Output of a DFT surrogate for known or invented materials (not calculations).

orthorhombic As2 Fe1 Na3 (Ibam) was studied in ML-r2SCAN+rVV10, where its electron effective mass equals 3.8 m_e.
amorphous Tm0.6La0.4O1.5 on monolayer MoS2 was studied in ML-r2SCAN with hybrid band edges (remark: a learned potential made the glass; this method failed a lab check; 4f levels left out), where its electron barrier equals 3.60 eV.
Within ML-r2SCAN+rVV10 with HSE06 band edges, F-43m InP(110) on Cc Cu2SiSe3(010) is found to have a valence offset (film less substrate) of -0.44 eV.
Within ML-r2SCAN, amorphous SiO2/HfO2 with an oxide layer of 50% Ga and 50% Ge (remark: a learned potential made the glass; this method failed a lab check; the HfO2 is largely crystalline) is found to have a threshold shift of 0.069 V.
orthorhombic C9H10ClNO (Pnma) (300 K) was studied in ML-r2SCAN, where its isotopically pure lattice thermal conductivity equals 1.47 W/(m K).
Within ML-r2SCAN, amorphous Ge28Sb72 (remark: a learned potential made the glass) is found to have a static dielectric constant of 32.8.
orthorhombic K1 Sb1 Zn1(100) surface (Pnma) was studied in ML-r2SCAN, where its ionization potential equals 1.84 eV.
Within ML-r2SCAN, orthorhombic In11 Sr28 (Imm2) is found to have a shear modulus of 12.7 GPa.
Within ML-r2SCAN, monoclinic Cu3 O6 S1 (P2_1) is found to have an electron effective mass of 4.9 m_e.
rhombohedral As1 La1 Mg3 Se3 (R3m) was studied in ML-r2SCAN+rVV10, where its estimated band gap equals 1.61 eV.
Within ML-r2SCAN, amorphous Ti0.62Zn0.38O1.62 (remark: a learned potential made the glass) is found to have a static dielectric constant of 25.3.
Within ML-HSE06, a neutral missing S atom (v_S) in tetragonal Be1 Cd1 S2 (P-4m2) (S-rich growth conditions) is found to have a formation energy of 2.61 eV.
tetragonal Cu1 Li1 Mg1 S4 Si1 (I-4) was studied in ML-HSE06, where its electronic permittivity equals 4.67.
Within ML-r2SCAN, monoclinic Al1 Dy2 Ga8 Ni4 V1 (P2/m) is found to have a plasma frequency of 2.89 eV.
The (001) surface of Zn4CuAl3 (I4/mmm) was studied in ML-r2SCAN, where its work function equals 4.28 eV.
amorphous Ti63As37 oxynitride with 32% N was studied in ML-r2SCAN (remark: a learned potential made the glass), where its formation energy equals -1.88 eV/atom.